Surrogate-model predictions

{"formula": "SiC", "sg": "P63mc", "case": "K migration by the vacancy mechanism, 4H, on C's site, paired with a vacancy of C, charge +1", "xc": "ML-r²SCAN", "migration barrier [eV]": 4.88}
{"formula": "Si3N4", "sg": "P63/m, hexagonal", "case": "vacancy-mediated Br diffusion on the N sublattice, β-phase, q=+1", "xc": "estimated r²SCAN", "migration barrier [eV]": 5.08}